Output of a DFT surrogate (not first-principles results)

Ta2O5 (100) with an Os (0001) overlayer by ML-r2SCAN+rVV10 with HSE06 band edges → electron barrier 1.35 eV
SrF2 (111) with a Co (0001) overlayer by ML-r2SCAN+rVV10 with HSE06 band edges → electron barrier 3.45 eV
CaWO4 (112) with a TiN (001) overlayer by ML-r2SCAN+rVV10 with HSE06 band edges → electron barrier 0.61 eV
CaWO4 (001) with a Ta (110) overlayer by ML-r2SCAN+rVV10 with HSE06 band edges → electron barrier 1.18 eV
Zr(0001) on Ti-ended CaTiO3(010) (orthorhombic perovskite structure) by ML-r2SCAN+rVV10 with HSE06 band edges → electron barrier 0.18 eV
LiNbO3 (11−20) with an Ir (001) overlayer by ML-r2SCAN+rVV10 with HSE06 band edges → electron barrier 1.47 eV
La2SiO5 (−101) with a Cr (110) overlayer by ML-r2SCAN+rVV10 with HSE06 band edges → electron barrier 2.13 eV
MgCO3 (10−14) with a Ba (110) overlayer by ML-r2SCAN+rVV10 with HSE06 band edges → electron barrier 1.18 eV
LiGaO2 (010) with a Cu (111) overlayer by ML-r2SCAN+rVV10 with HSE06 band edges → electron barrier 1.77 eV
HfGeO4 (112) with a Nb (110) overlayer by ML-r2SCAN+rVV10 with HSE06 band edges → electron barrier 2.15 eV
KCl (110) with a Rh (111) overlayer by ML-r2SCAN+rVV10 with HSE06 band edges → electron barrier 2.80 eV
AlN (11−20) with a Mo (110) overlayer by ML-r2SCAN+rVV10 with HSE06 band edges → electron barrier 2.68 eV